ML-r2SCAN with HSE06's shift predicts that melt-quenched amorphous Zr27.6Ga6.9O65.5 (remark: a learned potential made the glass; this method failed a lab check) has an estimated Tauc gap of 5.11 eV.
ML-r2SCAN gives Mn2Co15Cu3Ru3Pt2 (P1, no. 1) an estimated band gap of 0.00 eV.
ML-r2SCAN predicts that Hg3Zn17Se20 (Pmm2) (temperature: 300) has a mean lattice thermal conductivity with one isotope of each element at 300 K by the Boltzmann equation in r2SCAN of 2.77 W/(m K).
ML-HSE06 gives TlZrTe2Br (P2_1/m, no. 11) an estimated band gap of 0.72 eV.
ML-r2SCAN+rVV10 with HSE06 band edges predicts that Cu(001) on top of anatase-structured TiO2(001) has an electron barrier of 0.16 eV.
ML-r2SCAN+rVV10 predicts that the S_Se–Se_S double antisite in molybdenum sulfoselenide (P-3m1, no. 164) (charge: 0) has an energy to exchange two nearby atoms of -0.09 eV.
ML-r2SCAN predicts that the PbGd2TiO7(1 1 0) surface (Ama2, no. 40) has a surface energy of 1.00 J/m².
ML-r2SCAN+rVV10 with HSE06 band edges gives monolayer MoS2 on RhTe2 (remark: this method failed a lab check) an electron barrier of 0.81 eV.